Estimates, from a fitted model

# ML-estimated forbidden gap [eV]
EuYPdSe3, 1.29
RbIn₃Se₅, 2.09
CaH₆SO₇, 7.54
In3SbAs2, 0.15
Na₀.₂Ag₀.₈SbS₂, 1.78
Y₈Ga₂GeBi₂S₂₀, 2.00
Cu3NbTe3.8Se0.2, 1.37
Sr₄AgAuO₆, 2.39
Sm₂Ge₄CN₆, 2.59
Ba₀.₇₈Sr₀.₂₂Si₂, 1.22
InP₀.₈₆Bi₀.₁₄, 0.65
YLiTe₂, 1.91
MgK₂GeSe₄, 2.68
RbCF₂, 5.58
CrC₂(ON)₂, 3.24
Cu10Zn2Sb4Te13, 0.63